compound & space group & system & functional & remark & result \\
\hline
amorphous Al$_{2}$O$_{3}$ with a crystalline MnMo overlayer & - & - & ML-r²SCAN & a learned potential made the glass; this method failed a lab check & effective workfunction Φ$_{eff}$ 4.24 eV \\
La$_{3}$Y$_{2}$Sn$_{2}$Te$_{12}$ & Cm & - & ML-r²SCAN & without LO-TO splitting & highest-frequency Γ mode without LO–TO splitting 177 cm^-1 \\
Ag & Fm-3m & dilute Sb solute & ML-r²SCAN & - & E$_{sol}$ relative to the pure solute element 0.23 eV \\
amorphous Si20Ge4Se69S7 & - & - & ML-r²SCAN+D3 & a learned potential made the glass & predicted band gap (tail states excluded) 2.01 eV \\